Rough figures, taken from calculations and perturbed at random

{"compound": "alpha-quartz silicon(IV) oxide", "system": "F–Hf complex (F_O–Hf_Si)", "method": "approximate HSE06", "binding energy of the complex for EF at the CBM (positive = bound) [eV]": 1.23}
{"compound": "beta-trisilicon tetranitride", "system": "Hf–P complex (Hf_Si–P_Si)", "method": "approximate HSE06", "transition level ε(+/-) measured from the VBM [eV]": 3.92}
{"compound": "wurtzite gallium mononitride", "space_group": "P6_3mc", "system": "Sc–Ga complex (Sc_Ga–Ga_i)", "method": "approximate HSE06", "remark": "Sc_Ga–Ga_i(+3) has rearranged away from the named sites", "binding energy of the complex for (Sc_Ga-Ga_i)^{3+} from Sc_Ga^{0} + Ga_i^{3+} (positive = bound) [eV]": 0.99}
{"compound": "cubic yttrium(III) oxide", "space_group": "Ia-3", "system": "Y-site vacancy", "method": "approximate HSE06", "remark": "the host may rearrange around v_Y(+1)", "transition level ε(+/0) measured from the VBM [eV]": 0.54}
{"compound": "tetragonal zirconium(IV) silicate (ZrSiO4)", "space_group": "I4_1/amd", "system": "Al–N complex (Al_Si–N_O)", "method": "approximate HSE06", "remark": "Al_Si–N_O(+6) has rearranged away from the named sites; Al_Si–N_O(+6) may not be converged; Al_Si–N_O(+4) has rearranged away from the named sites", "transition level ε(6+/4+) measured from the VBM [eV]": 0.91}
{"compound": "w-aluminium nitride", "system": "O–N complex (O_N–N_i)", "method": "approximate HSE06", "binding energy of the complex for neutral pair from neutral constituents (positive = bound) [eV]": 3.77}
{"compound": "4H-carborundum", "system": "P–Ti complex (P_C–Ti_Si)", "method": "approximate HSE06", "remark": "at or just beyond a band edge in HSE06", "acceptor ionization energy (0/-) [eV]": 3.23}
{"compound": "2H-WSe2", "space_group": "P63/mmc", "system": "Nb on W's site next to O on Se's site", "method": "approximate HSE06", "binding energy of the complex for (Nb_W-O_Se)^{-} from Nb_W^{-} + O_Se^{0} (positive = bound) [eV]": 0.48}
{"compound": "hexagonal lanthanum(III) oxide", "system": "F–Si complex (F_O–Si_La)", "method": "approximate HSE06", "remark": "some electrons of F_O–Si_La(-5) may be the host's own; F_O–Si_La(-5) may not be converged; the host may rearrange around F_O–Si_La(-5)", "transition level ε(0/5-) measured from the VBM [eV]": 5.17}
{"compound": "zinc-blende boron monoarsenide", "system": "As–H complex (As_B–H_i)", "method": "approximate HSE06", "binding energy of the complex for neutral pair from neutral constituents (positive = bound) [eV]": 1.44}
{"compound": "cuprite dicopper oxide", "system": "Mg–vacancy complex (Mg_Cu–V_Cu)", "method": "approximate HSE06", "remark": "the host may rearrange around Mg_Cu(-1)", "binding energy of the complex for EF at the CBM (positive = bound) [eV]": 1.3}
{"compound": "zinc-blende aluminium arsenide", "space_group": "F-43m", "system": "diffusion of As-site Se via As vacancies, 2- charge state", "method": "approximate HSE06", "3D migration barrier [eV]": 2.6}
{"compound": "MoS2", "space_group": "P63/mmc", "system": "Pd migration by the interstitial mechanism, bulk 2H, charge 0", "method": "approximate HSE06", "2D migration barrier in the (0 0 1) plane [eV]": 0.67}
{"compound": "zinc-blende gallium monophosphide", "space_group": "F-43m", "system": "diffusion of Ga-site La via Ga vacancies, 3- charge state", "method": "approximate r²SCAN", "remark": "The r2SCAN search in 216 sites also met a path whose top is at only about 2.2 eV", "3D migration barrier [eV]": 2.48}
{"compound": "cassiterite (tin(IV) oxide)", "system": "F–H complex (F_O–H_i)", "method": "approximate HSE06", "binding energy of the complex for EF at the VBM (positive = bound) [eV]": 0.11}
{"compound": "α-Al2O3", "space_group": "R-3c", "system": "Si on Al's site next to Zr on Al's site", "method": "approximate HSE06", "binding energy of the complex for (Si_Al-Zr_Al)^{2+} from Si_Al^{+} + Zr_Al^{+} (positive = bound) [eV]": -0.06}
{"compound": "monoclinic hafnium dioxide", "system": "Si–W complex (Si_Hf–W_Hf)", "method": "approximate HSE06", "binding energy of the complex for (Si_Hf-W_Hf)^{3+} from Si_Hf^{+} + W_Hf^{2+} (positive = bound) [eV]": 0.65}
{"compound": "zinc-blende gallium monoarsenide", "space_group": "F-43m", "system": "Cu–Se complex (Cu_Ga–Se_As)", "method": "approximate HSE06", "binding energy of the complex for neutral pair from neutral constituents (positive = bound) [eV]": 1.88}
{"compound": "Si2N2O", "space_group": "Cmc21", "system": "Fe migration by the interstitial mechanism, orthorhombic, charge +2, unpaired electrons: 4", "method": "approximate r²SCAN", "Em along [0 0 1] [eV]": 1.08}
{"compound": "rutile germanium oxide", "space_group": "P4_2/mnm", "system": "As–vacancy complex (As_Ge–V_Ge)", "method": "approximate HSE06", "remark": "the host may rearrange around As_Ge–v_Ge(0); As_Ge–v_Ge can rearrange into a lower defect; the host may rearrange around v_Ge(-1); v_Ge can rearrange into a lower defect", "binding energy of the complex for (As_Ge-V_Ge)^{0} from As_Ge^{+} + V_Ge^{-} (positive = bound) [eV]": 0.73}
{"compound": "HfZrO4", "space_group": "Pc", "system": "Mn migration by the interstitial mechanism, ordered ferroelectric, charge 0, unpaired electrons: 1", "method": "approximate r²SCAN", "remark": "If the spin changes on the way, to 3 unpaired electrons, the barrier in r2SCAN could be as low as 1.76 eV; If the spin changes on the way, to 3 unpaired electrons, the barrier in HSE06 could be as low as 1.50 eV", "Em along [1 0 0] [eV]": 2.49}
{"compound": "diamond-cubic germanium", "system": "N–S complex (N_Ge–S_Ge)", "method": "approximate HSE06", "binding energy of the complex for (N_Ge-S_Ge)^{+} from N_Ge^{0} + S_Ge^{+} (positive = bound) [eV]": 2.07}
{"compound": "In2O3", "space_group": "Ia-3", "system": "W migration by the interstitial mechanism, bixbyite, charge +4", "method": "approximate r²SCAN", "remark": "In r2SCAN a form with the displaced host atom further from the guest, or the host further rearranged, lies up to 1.2 eV below the lowest compact form; If the spin changes on the way, to 2 unpaired electrons, the barrier in r2SCAN could be as low as 1.58 eV; If the spin changes on the way, to 2 unpaired electrons, the barrier in HSE06 could be as low as 1.50 eV", "3D migration barrier [eV]": 1.8}
{"compound": "MgO", "space_group": "Fm-3m", "system": "F migration by the interstitial mechanism, rock-salt, charge -1", "method": "approximate HSE06", "3D migration barrier [eV]": 0.85}